Rough figures, taken from calculations and perturbed at random.

For the SrMnO3(100) [Pm-3m]/BaSrTi2O6(110) [I4mm] [perovskite (100)] heterointerface, approximate r2SCAN+rVV10 with HSE06 band edges gives the conduction band offset (film relative to the substrate) as -1.07 eV.
Density functional theory with approximate r2SCAN+rVV10 with HSE06 band edges puts the conduction band offset (film relative to the substrate) for the Cu2CdGeTe4(110) [I-42m]/TiS3(001) [P2_1/m] heterointerface at about 0.3 eV.
Property: conduction band offset (film relative to the substrate); system: the Er2O2Se(0001) [P-3m1]/Cs2TeCl6(111) [Fm-3m] heterointerface (remark: 4f levels left out); approximate r2SCAN+rVV10 with HSE06 band edges value: 2.18 eV.
The conduction band offset (film relative to the substrate) obtained with approximate r2SCAN+rVV10 with HSE06 band edges for the AlInAs2(100) [P-4m2] [zincblende (110)]/Rb2SnCl6(110) [Fm-3m] heterointerface is 1.32 eV.
Here the conduction band offset (film relative to the substrate) for the BAs(110) [F-43m]/PbTiO3(100) [P4mm] heterointerface is given by approximate r2SCAN+rVV10 with HSE06 band edges as 0.8 eV.
Using approximate r2SCAN+rVV10 with HSE06 band edges, we find that the conduction band offset (film relative to the substrate) for Pmc21 ScAlN2(010) [wurtzite (10-10)] on Fm-3m KI(100) is 1.3 eV.
With the approximate r2SCAN+rVV10 with HSE06 band edges functional, the conduction band offset (film relative to the substrate) for the HfZrO4(001) [P-1] [baddeleyite (001)]/CaCO3(10-14) [R-3c] heterointerface works out to about -2.1 eV.
Note that the approximate r2SCAN+rVV10 with HSE06 band edges conduction band offset (film relative to the substrate) for the FeSi(100) [P2_13]/GeTe(100) [Fm-3m] heterointerface is 0.3 eV.
System: the NiF2(100) [P4_2/mnm]/CuCrO2(1-102) [R-3m] heterointerface; functional: approximate r2SCAN+rVV10 with HSE06 band edges; conduction band offset (film relative to the substrate): about -0.10 eV.
At the approximate r2SCAN+rVV10 with HSE06 band edges level, the conduction band offset (film relative to the substrate) for the AlGa3N4(010) [Cm] [wurtzite (11-20)]/SrSb2O6(10-12) [P-31m] heterointerface is about 2.15 eV.
Approximate r2SCAN+rVV10 with HSE06 band edges conduction band offset (film relative to the substrate) for the YN(100) [Fm-3m]/Ba2MgWO6(100) [Fm-3m] heterointerface: about -1.71 eV.
In approximate r2SCAN+rVV10 with HSE06 band edges, the conduction band offset (film relative to the substrate) associated with the BaTiO3(11-20) [R3m]/Cu2ZnGeSe4(001) [I-42m] heterointerface is about 0.3 eV.
For the Y2SiO5(11-1) [C2/c]/CaMgC2O6(10-14) [R-3] heterointerface, the approximate r2SCAN+rVV10 with HSE06 band edges conduction band offset (film relative to the substrate) is about 0.01 eV.
Question: For the Bi2Se3(0001) [R-3m]/LaOS(110) [Cmce] heterointerface, what is the conduction band offset (film relative to the substrate) in approximate r2SCAN+rVV10 with HSE06 band edges? Answer: about -3.6 eV.
Q: What is the approximate r2SCAN+rVV10 with HSE06 band edges conduction band offset (film relative to the substrate) for the TeO2(110) [P4_12_12]/YOF(0001) [R-3m] heterointerface? A: -1.04 eV.
As for Pmc21 ScAlN2(100) [wurtzite (11-20)] on P-3m1 Ba5Ta4O15(0001), the conduction band offset (film relative to the substrate) with approximate r2SCAN+rVV10 with HSE06 band edges comes out at 3.45 eV.
For the Ca4Sb2O(001) [I4/mmm]/GaN(10-10) [P6_3mc] heterointerface, the conduction band offset (film relative to the substrate) at the approximate r2SCAN+rVV10 with HSE06 band edges level of theory is 0.29 eV.
Using approximate r2SCAN+rVV10 with HSE06 band edges, we find that the conduction band offset (film relative to the substrate) for the CdS(100) [F-43m]/NdN(100) [Fm-3m] heterointerface (remark: 4f levels left out) is about 0.0 eV.
